ML-r2SCAN gives Hf3Cd2Te8 [C2/m, #12] a Debye temperature of 150 K.
ML-r2SCAN gives BaMn2F7 [C2/c] a Debye temperature of 326 K.
ML-r2SCAN predicts that MgCoSiNi9Rh4 [P-6c2] has a Debye temperature of 435 K.
ML-r2SCAN predicts that Co3Mn5 [P4/n, #85] has a Debye temperature of 496 K.
ML-r2SCAN predicts that Y2TiCr3Cu2S10 [P1] has a Debye temperature of 388 K.
ML-r2SCAN predicts that ZrGe11N16 [Pm, #6] has a Debye temperature of 579 K.
ML-r2SCAN gives Sc2Nb5C5 [P-1] a Debye temperature of 618 K.
ML-r2SCAN predicts that RbMg2F5 [C2] has a Debye temperature of 417 K.
ML-r2SCAN predicts that Pd5MoSe [Cc, #9] has a Debye temperature of 264 K.
ML-r2SCAN gives YBaSeS [Im-3m, #229] a Debye temperature of 298 K.
ML-r2SCAN gives Cr2RaK2O8 [R-3m, #166] a Debye temperature of 277 K.
ML-r2SCAN gives Sn3Co3Zn4Ge2 [I-42m, #121] a Debye temperature of 324 K.
ML-r2SCAN gives InMoW [I4mm, #107] a Debye temperature of 338 K.
ML-r2SCAN predicts that FeTi4N2 [Cmcm, #63] has a Debye temperature of 729 K.
ML-r2SCAN gives InSr4Y [P4/mmm, #123] a Debye temperature of 172 K.
ML-r2SCAN+U predicts that Tl3U2RbBr10F2 [P-4n2, #118] has a Debye temperature of 117 K.